Estimates for ideal, clean interfaces

We ran ML-estimated r2SCAN+rVV10 on Cmcm ZrSi(010) on I-42m Cu2CdGeTe4(001) (remark: this method failed a lab check: work of separation) and found that its work of separation is 1.25 J/m².